Estimated by a model fitted to DFT

| Crystal | Space group | Case | Method | Remark | Trap level Et − Ev (−1/−2) [eV] |
|---|---|---|---|---|---|
| alpha-Al2O3 | R-3c | Ca on Al's site next to Si on O's site | surrogate HSE06 | shallow levels aren't counted | 4.92 |